At the ML-r2SCAN+U+rVV10 level, an orthorhombic cadmium metasilicate(001) slab (No. 51) shows a VBM depth below vacuum of 7.01 eV.
At the ML-DFT (r2SCAN) level, a dilute Y impurity in platinum shows a dissolution energy from the elemental solute of -3.85 eV.